{"compound": "Cs₄H₂Te", "space_group": "Cmmm, no. 65", "method": "ML-r²SCAN", "ΔE_f [eV per atom]": -0.6}